# Values estimated by a neural network for real and hypothetical materials

Formula, Symmetry, Theory, Remark, Predicted bandgap [eV]
YInBi2O6, "R-3, No. 148", ML-HSE, -, 4.19
Rb4BaGd2ThO8, "R3, No. 146", ML-HSE, -, 4.42
Bi5Pd2Ge3Sb5O30, "P312, No. 149", ML-HSE, -, 2.71
C4H8Cl4N3O2P3, Cc, ML-GW (G₀W₀@r²SCAN), -, 7.64
GeSb2O7, "C2/c, No. 15", ML-HSE, -, 2.68
CoNiAu, "Pmmn, No. 59", ML-HSE, -, 0.00
Ta3MoTe2P6, "Imm2, No. 44", ML-HSE, -, 0.00
HgSnSe, "P2_1/m, No. 11", ML-HSE, -, 0.00
C4H8Cl3NO, "C2/c, No. 15", ML-HSE, -, 5.22
Ca4NdErSb2O12, "R-3, No. 148", ML-HSE, 4f levels left out, 5.36
RbVF6, "Fm-3m, No. 225", ML-HSE, -, 5.22
NaSr4Sb3O11, "R-3c, No. 167", ML-HSE, -, 1.29
BaLu2S4, "Cmcm, No. 63", ML-DD-r²SCANH with spin-orbit coupling, -, 2.66
AlAsS4, "P-42c, No. 112", ML-DD-r²SCANH with spin-orbit coupling, -, 3.85
Na4ZrS4, "P4_2/nmc, No. 137", ML-HSE, -, 4.08
ZrSnF8, P212121, ML-HSE06+D3, -, 7.21
La3W2N7, "Pnnm, No. 58", ML-GW (G₀W₀@HSE06), -, 1.61
LuNbF6, "C2/m, No. 12", ML-HSE, -, 2.07
ordered SrTe0.5Se0.5, "Pmmn, No. 59", ML-HSE, -, 2.56
Mg3BaO4, "P-6m2, No. 187", ML-HSE, -, 3.67
La4YMg2Zr2Ga5N14, "P-1, No. 2", ML-HSE, -, 2.73
Na24Er7GaBr48, "P-1, No. 2", ML-HSE, 4f levels left out, 4.18
K3Ca2CdP3O12, "P4/nmm, No. 129", ML-HSE, -, 5.26
Ce2US5, "Pnma, No. 62", ML-HSE, -, 1.57
Na4P2Se6, P1, ML-HSE, -, 2.80
MgGeSe2, "P-3m1, No. 164", ML-G0W0 with spin-orbit coupling, -, 1.16
LiZnGaS3, Cm, ML-HSE, -, 3.45
ordered Ba0.75Ca0.25HfO3, "P1, No. 1", ML-HSE, -, 5.46
Ba3TiO5, "P4/ncc, No. 130", ML-HSE, -, 4.43
Ca3Be4P4F2, "I4/mmm, No. 139", ML-HSE, -, 1.60
Ba2PoTiO6, "R-3, No. 148", ML-HSE, -, 2.98
Rb2CuNp3O12, "R-3m, No. 166", ML-HSE, -, 2.07